Machine-learning estimates for real and hypothetical materials (not simulated directly):

When Cu₂GaMn₂ (space group Cmce, No. 64) is calculated with ML-r2SCAN, the elastic constant (C66) is 67 GPa. We ran ML-r2SCAN on CdGe₂ (space group P4₃2₁2, No. 96) and found that its elastic constant (C66) is 32 GPa.